Neural-network predictions for materials that may not exist

Sr0.5Pb0.5TiO3/BaZr0.5Ti0.5O3 on KTaO3(001) | an ML model of a dielectric-dependent hybrid + SOC (remark: this method failed a lab check) | CBO (second layer − the first layer): 0.47 eV
silver niobate/K0.5Na0.5SbO3 on Ba0.5Pb0.5Hf0.25Sn0.75O3(001) | an ML model of a dielectric-dependent hybrid + SOC (remark: this method failed a lab check) | CBO (second layer − the first layer): -1.43 eV
β-AlIn0.25Ga0.75O3/β-Al0.25In0.25Ga1.5O3 on β-Al0.5Ga1.5O3(−201) | an ML model of a dielectric-dependent hybrid + SOC (remark: this method failed a lab check) | CBO (second layer − the first layer): -0.53 eV
potassium niobate/LaAl0.5In0.5O3 on LaAl0.5Ga0.5O3(001) | an ML model of a dielectric-dependent hybrid + SOC (remark: this method failed a lab check) | CBO (second layer − the first layer): 3.42 eV
PbHf0.75Ti0.25O3/PbSnO3 on PbZr0.5Sn0.5O3(001) | an ML model of a dielectric-dependent hybrid + SOC (remark: this method failed a lab check) | CBO (second layer − the first layer): -0.60 eV
β-(Al0.625Ga0.375)2O3/β-Al0.75In0.25GaO3 on β-Ga2O3(−201) | an ML model of a dielectric-dependent hybrid + SOC (remark: this method failed a lab check) | CBO (second layer − the first layer): -0.50 eV
lanthanum scandate/strontium hafnate on PrScO3(001) | an ML model of a dielectric-dependent hybrid + SOC (remark: this method failed a lab check) | CBO (second layer − the first layer): -0.36 eV
sodium tantalate/barium titanate on K0.5Na0.5TaO3(001) | an ML model of a dielectric-dependent hybrid + SOC (remark: this method failed a lab check) | CBO (second layer − the first layer): -0.51 eV
calcium hafnate/Ba0.5Sr0.5TiO3 on NdScO3(001) | an ML model of a dielectric-dependent hybrid + SOC (remark: this method failed a lab check) | CBO (second layer − the first layer): -2.67 eV
KTaO3/PbZrO3 on Ba0.5Sr0.5ZrO3(001) | an ML model of a dielectric-dependent hybrid + SOC (remark: this method failed a lab check) | CBO (second layer − the first layer): 0.62 eV
Ba0.5Sr0.5TiO3/SrHfO3 on LaInO3(001) | an ML model of a dielectric-dependent hybrid + SOC (remark: this method failed a lab check) | CBO (second layer − the first layer): 2.42 eV
β-(Al0.75Ga0.25)2O3/β-(Al0.625Ga0.375)2O3 on β-Ga2O3(001) | an ML model of a dielectric-dependent hybrid + SOC (remark: this method failed a lab check) | CBO (second layer − the first layer): -0.17 eV